Q: What does ML-r2SCAN give for B24.3W13.7O31N31 glass (remark: a learned potential made the glass)?
A: The DC dielectric constant is 9.

Task: estimate the ML-r2SCAN+rVV10 result for the (010) surface of Sc4Cr8Te9Se3 (space group Cmmm).
Answer: surface energy per unit area 0.4 J m-2

Q: What does ML-r2SCAN give for Sn5O2Te (space group C2/c)?
A: The G-modulus is 14 GPa.

Task: estimate the ML-r2SCAN result for Y and Zr on each other's sites in ZrYN2 (space group P4/mmm) (charge: 0).
Answer: site-exchange energy for two neighboring atoms -0.2 eV